{"compound": "glassy Sb18La54S19Se9", "method": "ML-r2SCAN+rVV10", "remark": "a learned potential made the glass", "formation energy [eV/atom]": -1.52}
{"compound": "CuGaGdO2(PO4)", "space_group": "Cc", "system": "(010) surface plane", "method": "ML-r2SCAN", "ionization energy [eV]": 4.98}
{"compound": "hexagonal PdTe(0001) on a tetragonal ZnSnAs2(110) substrate", "method": "ML-r2SCAN+rVV10", "remark": "this method failed a lab check", "work of separation [J/m²]": 1.08}
{"compound": "film of cubic SrF2(111) on cubic SnF3(111)", "method": "ML-r2SCAN+rVV10 with HSE06 band edges", "valence offset (film less substrate) [eV]": -2.48}
{"compound": "Yb3Si5/Ga2AsSb(001) Schottky contact", "method": "ML-r2SCAN", "interface energy [J/m²]": 0.27}
{"compound": "Ti2MnFeRuCu", "space_group": "P4mm", "method": "ML-r2SCAN", "phonon-limited resistivity at 300 K [μΩ cm]": 26.7}
{"compound": "a-SiO2/a-HfO2 interface with Nb–Y oxide interlayer (cation ratio 50:50)", "method": "ML-r2SCAN", "remark": "a learned potential made the glass; this method failed a lab check; the HfO2 is largely crystalline", "threshold shift [V]": -0.198}
{"compound": "SrSnO3/PbTi0.75Ge0.25O3 on YLuO3(001)", "method": "an ML model of a dielectric-dependent hybrid with spin–orbit coupling", "remark": "this method failed a lab check", "electron barrier from the first layer into the second [eV]": -0.20}
{"compound": "Rb2BeO2", "space_group": "C2/m", "system": "(100) surface plane", "method": "ML-r2SCAN", "surface energy [J/m²]": 0.25}
{"compound": "BeIn5Si3Te17", "space_group": "Fmm2", "method": "ML-r2SCAN+rVV10", "shear modulus [GPa]": 11.2}
{"compound": "SrZrxSn1−xO3 (x = 0.75)/YInO3 heterojunction (substrate: KTa0.5Nb0.5O3(001))", "method": "an ML model of a dielectric-dependent hybrid with spin–orbit coupling", "remark": "this method failed a lab check", "hole barrier from the first layer into the second [eV]": -0.75}
{"compound": "CoAl(110)/La2O3(0001) stack", "method": "ML-r2SCAN+rVV10 with HSE06 band edges", "electron barrier [eV]": 2.11}
{"compound": "Ba3GaTiN4", "space_group": "Cmcm", "method": "ML-r2SCAN", "formation energy [eV per atom]": -1.01}
{"compound": "SrAg2Se2", "space_group": "P-3m1", "method": "ML-HSE06", "electronic permittivity": 6.48}
{"compound": "Ru(0001)/TiAl-terminated Ti3AlC(001) stack", "method": "ML-r2SCAN+rVV10", "remark": "this method failed a lab check", "work of separation [J/m²]": 4.39}
{"compound": "Ga2O3", "space_group": "R-3c", "system": "point defect Zn_Ga, Δμ at the growth limit of lowest defect ΔHf", "method": "ML-r2SCAN with HSE06 band edges", "remark": "further charges may be stable", "formation energy with Fermi level in mid gap [eV]": 1.28}